Machine-learning estimates, not calculations

Within surrogate hybrid DFT (HSE06), the Cr–H complex (Cr_i–H_i) in wurtzite aluminum nitride (remark: shallow levels aren't counted) is found to have a transition level above valence band (+2/+1) of 2.02 eV.
The Nb–Se complex (Nb_Hf–Se_O) in monoclinic hafnia was studied in ML-hybrid DFT (HSE06) (remark: shallow levels aren't counted), where its transition level above valence band (+3/+1) equals 1.56 eV.